ML estimates for materials that may not exist (not calculations).

ML-DFT (r2SCAN) predicts that the (11-20) surface of Al1 Fe2 V1 (R3m) has a surface energy σ of 3.04 J m⁻².
ML-DFT (r2SCAN) gives the (10-10) surface of titanium silicon carbide MAX phase a surface energy σ of 2.08 J m⁻².